Estimates only: a machine-learned model predicted what each named method would give, and no value below is a calculation or measurement. Some random noise has been added.

Method: estimated DFT (r2SCAN); property: relaxed adhesion energy (work per area to split the interface, minimized over which surface keeps the impurity); structure: a film of Ag(001) on tugarinovite-structured MoO2(100) with N at 1/3 monolayer coverage at the interface (remark: not checked against measurements); value: 0.6 J m⁻².
Here the relaxed work of separation (impurity left on the energetically preferred surface) for the Ni(111)/rutile-structured RuO2(110) junction incorporating 8.9 atoms/nm² of O (remark: not checked against measurements) is given by estimated DFT (r2SCAN) as 1.0 J m⁻².
Property: relaxed work of separation; system: the Co(0001)/TiO2(100) (rutile type) boundary decorated with 8.6e14 atoms/cm² of N (remark: this method failed a lab check: a work of adhesion's change between two substrates); estimated r2SCAN+rVV10 value: about 0.4 J m⁻².
Result for Cr(110) on HfO2(-111) (baddeleyite type) with 11.5 atoms/nm² of P where the two meet (remark: this method failed a lab check: a work of adhesion's change between two substrates), estimated r2SCAN+rVV10 level, separation energy per unit area (after relaxation, impurity kept on the side that minimizes the energy): 1.1 J m⁻².
Within the estimated DFT (r2SCAN) approximation, the relaxed work of adhesion for Ta(110) in contact with BaO-ended cubic perovskite-structured BaTiO3(001) across an interface containing 0.33 ML of C (remark: not checked against measurements) takes the value 0.5 J m⁻².
The estimated r2SCAN+rVV10 result for the work of separation (relaxed, with the impurity staying on whichever surface gives the lower energy) of an interface holding a sheet density of 7.2e14 N atoms per cm² between Cu(111) and spinel-structured MgGa2O4(001) (remark: this method failed a lab check: a work of adhesion's change between two substrates) is 0.3 J m⁻².
Note on the Al3Sc(111)/anti-CdI2-structured Ta2C(0001) stack with 11.1 atoms of N per square nanometre between the layers (remark: this method has passed no lab check, and failed one on pairs that react): relaxed interfacial work of separation with estimated r2SCAN+rVV10 is 2.93 J m⁻².
Next is Os(0001) on GeO2(110) (rutile type) with 1.4e14 C atoms per square centimetre where the two meet (remark: this method failed a lab check: a work of adhesion's change between two substrates), where estimated r2SCAN+rVV10 puts the relaxed separation energy per unit area at 1.5 J m⁻².
The predicted impurity-modified work of separation for a layer of Ag(111) on a substrate of rock salt-structured VN(001) with 14.3 atoms of C per square nanometre sandwiched between them (remark: not checked against measurements), using estimated DFT (r2SCAN), is 0.22 J m⁻².
Based on estimated DFT (r2SCAN), the relaxed separation work (lower of the values for leaving the impurity on the film or on the substrate) for Cr(110) on fluorite-structured CaF2(111) with a sheet density of 6.9e14 C atoms per cm² trapped beneath the film (remark: not checked against measurements) is estimated at about 0.2 J m⁻².
With estimated DFT (r2SCAN), the relaxed work of adhesion for the Re(0001)/HfO2(101) (tetragonal zirconia type) interface with 6.7e14 B atoms per square centimetre (remark: not checked against measurements) is 1.3 J m⁻².
System: the interface between Y(0001) and HfO2(210) (polar orthorhombic hafnia type) containing 2.6 atoms of O per square nanometre (remark: not checked against measurements); functional: estimated DFT (r2SCAN); relaxed separation work (lower of the values for leaving the impurity on the film or on the substrate): 2.4 J m⁻².
We consider the Re(0001)/zircon-structured YVO4(100) interface with 5.6 Si atoms per square nanometre (remark: this method failed a lab check: a work of adhesion's change between two substrates), for which the estimated r2SCAN+rVV10 interfacial work of separation is 0.7 J m⁻².
Method: estimated DFT (r2SCAN); property: impurity-modified work of separation; structure: a film of Cu(111) on Ta-ended TaN(0001) (tungsten carbide type) with H at 7.7 atoms per nm² at the interface (remark: not checked against measurements); value: 2.71 J m⁻².
Note on the Na(110)-on-rhombohedral perovskite-structured LaAlO3(10-10) interface carrying 4.3 atoms of O per square nanometre (remark: this method failed a lab check: a work of adhesion's change between two substrates): film-substrate work of separation (including relaxation, with the impurity remaining on the surface where it is more stable) with estimated r2SCAN+rVV10 is about 1.3 J m⁻².
Evaluating the interfacial work of separation (both surfaces relaxed, impurity retained by the one that binds it more strongly) for Pd(001) in contact with Sr-ended orthorhombic perovskite-structured SrSnO3(010) across an interface containing F impurities at 4.6e14 cm⁻² (remark: not checked against measurements) with estimated DFT (r2SCAN) gives about 1.2 J m⁻².
The estimated r2SCAN+rVV10 data give the relaxed adhesion energy (work per area to split the interface, minimized over which surface keeps the impurity) for a film of Cu3Au(111) on CrB-structured VB(101) with H at 13.3 atoms per nm² at the interface (remark: this method has passed no lab check, and failed one on pairs that react) as 1.64 J m⁻².
